Cu5Pt2S7 (C2) | ML-DFT (r2SCAN) | cohesive energy of the solid 4.0 eV per atom
Ga2SnO3 (Pm) | ML-r2SCAN+rVV10 | cohesive energy of the solid 4.7 eV per atom
GeNi2Pd6 (Fmmm, No. 69) | ML-DFT (r2SCAN) | cohesive energy of the solid 4.3 eV per atom
Ca4MnGa2 (R-3m) | ML-DFT (r2SCAN) | cohesive energy of the solid 2.8 eV per atom
MgPd14V (P4/mmm, No. 123) | ML-DFT (r2SCAN) | cohesive energy of the solid 4.2 eV per atom
Ba4Pb7Te11 (P2_1/c, No. 14) | ML-r2SCAN+rVV10 | cohesive energy of the solid 3.6 eV per atom
TiAg2Be (Fmm2) | ML-DFT (r2SCAN) | cohesive energy of the solid 3.5 eV per atom
CoNbPtRu (Pmmm, No. 47) | ML-DFT (r2SCAN) | cohesive energy of the solid 6.2 eV per atom